# Predictions of a model fitted to DFT

At the ML-r²SCAN level, orthorhombic Sc₄LaSi₄ (No. 19) shows a bulk modulus (K) of 85 GPa.
According to ML-r²SCAN, La3MgTi8Cu4 (P-1) has a bulk modulus (K) of 75 GPa.
According to ML-r²SCAN, hexagonal B₃Al₃C₂O₅ (No. 194) has a bulk modulus (K) of 191 GPa.
At the ML-r²SCAN level, SrB2P2O7 (R32) shows a bulk modulus (K) of 72 GPa.
At the ML-r²SCAN level, tetragonal TaSc₄N₅ (No. 123) shows a bulk modulus (K) of 238 GPa.
At the ML-r²SCAN+U level, hexagonal GaCu₃Lu₂O₆ (No. 193) shows a bulk modulus (K) of 139 GPa.
According to ML-r²SCAN, Cr3PSe4 (Pmn21) has a bulk modulus (K) of 64 GPa.
At the ML-r²SCAN level, rhombohedral tungsten phosphide (No. 155) shows a bulk modulus (K) of 245 GPa.
According to ML-r²SCAN, tetragonal MgScSi₂Ag₂Rh₂ (No. 141) has a bulk modulus (K) of 131 GPa.
According to ML-r²SCAN+rVV10, monoclinic N₄H₁₈B₁₂ (No. 15) has a bulk modulus (K) of 14 GPa.
According to ML-r²SCAN, Mg4CaAl3 (P4/mmm) has a bulk modulus (K) of 46 GPa.
At the ML-r²SCAN+rVV10 level, ZnIn2S3Se (P21/c) shows a bulk modulus (K) of 41 GPa.
According to ML-r²SCAN, Ti5Ga4Si (P4/mmm) has a bulk modulus (K) of 131 GPa.
At the ML-r²SCAN level, CaRhF5 (Pbcm) shows a bulk modulus (K) of 61 GPa.
At the ML-r²SCAN+rVV10 level, triclinic Tl₂PuLiNa₈KBr₁₆ (No. 2) shows a bulk modulus (K) of 18 GPa.
At the ML-r²SCAN level, Hg2As3Au (Pbcn) shows a bulk modulus (K) of 43 GPa.